Throughout this document, values are a machine-learned model's estimates of what the named functional would produce, not calculations or measurements. Some random noise has been added.

In the ML-estimated r²SCAN description of V(110) in contact with Ti5Si3(10-10) (Mn5Si3 type) across an interface containing fluorine at an areal density of 5.3 nm^-2 (remark: not checked against measurements), the separation energy per unit area (after relaxation, impurity kept on the side that minimizes the energy) is about 2.38 J/m².
For the relaxed separation work of Nb(110) on TiAl-terminated Ti3AlC(111) (antiperovskite type) with 7.2 sulfur atoms per square nanometre where the two meet (remark: not checked against measurements), ML-estimated r²SCAN yields about 2.31 J/m².
When the Nb(110)/V2C(111) (ζ-Fe2N type) interface after the addition of fluorine at a coverage of 3/4 ML (remark: this method has passed no lab check, and failed one on pairs that react) is treated with ML-estimated r2SCAN+rVV10, the film-substrate work of separation (including relaxation, with the impurity remaining on the surface where it is more stable) is 1.5 J/m².
For reference, the ML-estimated r²SCAN relaxed film-substrate work of separation for the K(110)/TaN(110) (rock salt structure) stack with sulfur impurities at 5.7e14 cm⁻² between the layers (remark: not checked against measurements) is 1.44 J/m².
For Ru(0001) on TaN(10-10) (tungsten carbide structure) with 7.1 atoms/nm² of oxygen where the two meet (remark: this method has passed no lab check, and failed one on pairs that react), the ML-estimated r2SCAN+rVV10 impurity-modified work of separation is 1.45 J/m².
The relaxed interfacial work of separation obtained with ML-estimated r2SCAN+rVV10 for the interface between Na(110) and LaAlO3(10-10) (rhombohedral perovskite type) containing oxygen at a coverage of 0.55 ML (remark: this method failed a lab check: a work of adhesion's change between two substrates) is about 1.2 J/m².
Based on ML-estimated r²SCAN, the relaxed separation energy per unit area for the Bi(0001)-on-La2O3(0001) (A-type sesquioxide type) interface carrying fluorine at a coverage of 2.00 ML (remark: not checked against measurements) is estimated at 1.4 J/m².
When YTaO4(-111) (M′-fergusonite type) covered first with oxygen at a coverage of 0.44 ML and then with Cd(0001) (remark: this method failed a lab check: a work of adhesion's change between two substrates) is treated with ML-estimated r2SCAN+rVV10, the relaxed work of separation (cost per unit area of detaching the film, with the impurity on the more favourable face) is about 1.24 J/m².
According to ML-estimated r²SCAN, the relaxed work of separation (impurity left on the energetically preferred surface) for Y(0001) on MgO(001) (rock salt type) with 6.8 sulfur atoms per square nanometre between them (remark: not checked against measurements) equals 0.41 J/m².
Method: ML-estimated r²SCAN; property: relaxed separation energy per unit area; structure: Zn(0001) on Ga2O3(100) (β-gallia structure) with fluorine impurities at 8.5e14 cm⁻² between them (remark: not checked against measurements); value: 0.7 J/m².
Here the work of separation (relaxed separated slabs minus the joined interface, per unit area, with the impurity on its preferred side) for a film of Rh(111) on CoSi(001) (FeSi type) with titanium impurities at 4.2e14 cm⁻² at the interface (remark: this method has passed no lab check, and failed one on pairs that react) is given by ML-estimated r2SCAN+rVV10 as 3.9 J/m².
Density functional theory with ML-estimated r2SCAN+rVV10 puts the relaxed adhesion energy (work per area to split the interface, minimized over which surface keeps the impurity) for Sr-terminated SrZrO3(101) (orthorhombic perovskite type) covered first with aluminum at 6.0 atoms per nm² and then with Mo(110) (remark: this method failed a lab check: a work of adhesion's change between two substrates) at 2.2 J/m².
The predicted relaxed adhesion energy (work per area to split the interface, minimized over which surface keeps the impurity) for the Ru(0001)/CaF2(111) (fluorite type) interface with nitrogen at an areal density of 11.2 nm^-2 (remark: not checked against measurements), using ML-estimated r²SCAN, is 0.11 J/m².
With the ML-estimated r2SCAN+rVV10 functional, the film-substrate work of separation (including relaxation, with the impurity remaining on the surface where it is more stable) for the Ti(0001)/CaF2(111) (fluorite type) stack with 4.5e14 atoms/cm² of chlorine between the layers (remark: this method failed a lab check: a work of adhesion's change between two substrates) works out to 0.50 J/m².
